Calculated results with some random noise added

Within approximate HSE06 hybrid DFT, aluminum replacing hafnium in monoclinic hafnia is found to have an acceptor level (0/-) above E_v of 0.92 eV. The phosphorus–aluminum complex (P_Si–Al_Si) in 4H-silicon carbide was studied in approximate HSE06 hybrid DFT, where its binding energy of the complex (energy cost of separating the pair) for Fermi energy at the valence band edge equals 0.05 eV.